# Surrogate-model predictions (not calculations)

With ML-r²SCAN, we obtain for Co₂WAl(100) surface in P4/mmm a surface energy of 2.94 J/m².